Calculated results with some random noise added

formula, symmetry, case, functional, remark, result
α-quartz silica, -, magnesium-for-silicon substitution paired with a phosphorus-for-silicon substitution (MgSi–PSi), approximate HSE06 hybrid DFT, the host may rearrange around Mg_Si–P_Si(+2); the host may rearrange around Mg_Si–P_Si(+1), (+2/+1) defect level above the top of the valence band 0.9 eV
4H-silicon carbide, -, germanium-for-silicon substitution paired with a vacancy on the silicon sublattice (GeSi–VSi), approximate HSE06 hybrid DFT, Ge_Si–v_Si can rearrange into a lower defect, (-2/-3) defect level above the top of the valence band 2.81 eV
hexagonal boron nitride, -, aluminum-for-boron substitution paired with a nitrogen-on-boron antisite defect (AlB–NB), approximate HSE06 hybrid DFT, some electrons of Al_B–N_B(-2) may be the host's own; the host may rearrange around Al_B–N_B(-2); some electrons of Al_B(-2) may be the host's own; the host may rearrange around N_B(-1), "pair binding energy (EF at the CBM, positive = bound) 0.76 eV"
monoclinic zirconia, -, calcium-for-zirconium substitution paired with a gallium-for-zirconium substitution (CaZr–GaZr), approximate HSE06 hybrid DFT, the host may rearrange around Ca_Zr–Ga_Zr(+1); a lower state of Ca_Zr–Ga_Zr(+1) may be missing; the host may rearrange around Ca_Zr–Ga_Zr(0), (+1/0) defect level above the top of the valence band 0.89 eV
wurtzite aluminum nitride, -, boron-for-aluminum substitution paired with a vacancy on the aluminum sublattice (BAl–VAl), approximate HSE06 hybrid DFT, B_Al–v_Al can rearrange into a lower defect; v_Al can rearrange into a lower defect, "pair binding energy (B(Al)[0] + V(Al)[+1] ⇌ (B(Al)–V(Al))[+1], positive = bound) 0.42 eV"
HZO, "Pc, no. 7", "lanthanum-for-hafnium substitution paired with a vacancy on the oxygen sublattice (LaHf–VO), alloy with ordered site occupancy", approximate HSE06 hybrid DFT, -, (-2/-3) defect level above the top of the valence band 4.98 eV
GaAs, F-43m, "Cr migration by the interstitial mechanism, zinc-blende, charge +1, unpaired electrons: 5", approximate r2SCAN meta-GGA, -, Em (3D) 0.03 eV
carbon, "Fd3̄m, no. 227", substitutional arsenic impurity paired with a substitutional arsenic impurity (AsC–AsC), approximate HSE06 hybrid DFT, As_C–As_C(0) has rearranged away from the named sites; the host may rearrange around As_C–As_C(0); As_C–As_C(0) may not be converged, (+2/0) defect level above the top of the valence band 3.52 eV